Properties predicted by machine learning for known or invented materials (not simulated directly)

We ran ML-DFT-HSE06 on amorphous Al62La18As13Sr7 oxide (remark: a learned potential made the glass) and found that its estimated gap with tail states is 5.17 eV.